However they are worded, all statements below give machine-learned estimates of the named method's results, not calculations or measurements. Some random noise has been added.

ML-r2SCAN relaxed separation energy per unit area for RuAl (110) on Y-terminated YB2 (11-21) with 9.1e14 H atoms per square centimetre trapped beneath the film (remark: not checked against measurements): 1.9 J/m^2.
The ML-r2SCAN functional places the relaxed work of separation (impurity left on the energetically preferred surface) for the W (110)/polar orthorhombic hafnia-type HfO2 (210) interface after the addition of 6.1 atoms of Si per square nanometre (remark: not checked against measurements) at 0.99 J/m^2.
With exchange and correlation described by ML-r2SCAN, the impurity-modified work of separation for the Nb (110)/Ti-terminated Ti5Si3 (0001) stack with 5.6 atoms/nm² of H between the layers (remark: not checked against measurements) is 2.7 J/m^2.
Within ML-r2SCAN, the relaxed work of adhesion for an overlayer of Au (111) on baddeleyite-type ZrO2 (001) with 13.7 atoms/nm² of Mn at the buried interface (remark: not checked against measurements) comes to about 1.9 J/m^2.
Question: For Cu (111)/HfGeO4 (001) with 4.3 atoms/nm² of O between film and substrate (remark: this method failed a lab check: a work of adhesion's change between two substrates), what is the interfacial work of separation in ML-r2SCAN+rVV10? Answer: about 1.2 J/m^2.
The ML-r2SCAN+rVV10 value of the relaxed adhesion energy (work per area to split the interface, minimized over which surface keeps the impurity) for a layer of Ce (001) on a substrate of Zr-terminated ZrB2 (0001) with C at a dose of 3.8e14 cm^-2 sandwiched between them (remark: this method has passed no lab check, and failed one on pairs that react) is 3.4 J/m^2.
